Estimates, from a fitted model

Columns: ML-estimated static dielectric constant; ML-estimated Young's modulus [GPa]
HLiO2Ta = 15.0, 196
RbSe3Ta = 24.3, 30.3
As2BaPtSe8 = 15.8, 36.0
Hf3S8Ti = 52, 64
orthorhombic AgTa0.3Nb0.7O3 [Pbcm] = 305, 157
orthorhombic Gd0.96Y0.04F3 [Pnma] = 10.2, 114
Bi2MgSe4 = 72, 53
tetragonal CoTa1.42Sb0.58O6 [P42/mnm] = 21.2, 223
Ca2Ag0.08Li0.92IO6 = 13.2, 127
Pr3Ga5O12 = 13.6, 196
CoNdO2 = 22.2, 141
NiS2Sr = 17.2, 73
Li0.0002NbV0.006Cu0.0068BiO4.022 = 51, 111
CaSr4Ta4O15 = 34.4, 182
Cd4O9Ta2 = 15.8, 132
BiHf2LiO6 = 46.4, 172